Surrogate-model predictions for materials that may not exist:

ML-HSE06 + SOC predicts that the GaAs0.625Sb0.375/In0.6875Al0.3125As0.125P0.875 heterojunction, strained to CdS0.125Se0.875 (001) (remark: this method failed a lab check) has an Ec(In0.6875Al0.3125As0.125P0.875) - Ec(GaAs0.625Sb0.375) of 0.36 eV. ML-r²SCAN gives CuTc3 (Cmmm) a bulk modulus B0 of 269 GPa.